Machine-learning estimates, not calculations

[surrogate HSE06] bulk 2H-MoS2, C_Mo-H_i pair: charge-neutral pair binding energy = 2.21 eV
[ML-HSE06] Hf0.5Zr0.5O2 in hafnia's polar orthorhombic form, with Hf and Zr in alternate (001) planes, Si replacing a Zr atom paired with Zn in place of one Hf atom: association energy for Si_Zr(0) + Zn_Hf(-2) → Si_Zr–Zn_Hf(-2) = 0.6 eV